Estimates for ideal, clean interfaces

| Crystal | Theory | Work of separation [J/m2] |
|---|---|---|
| Cr₃C₂ (001)/Ru (0001) interface | ML-predicted r²SCAN+rVV10 | 5.28 |